ML-HSE06 predicts that a-Ge$_{0.05}$As$_{0.12}$Se$_{0.79}$S$_{0.04}$ (remark: a learned potential made the glass) has an estimated gap without tail states of 2.3 eV.
ML-r²SCAN predicts that Na5Gd4Si4O16F in I-4 has a static dielectric constant of 13.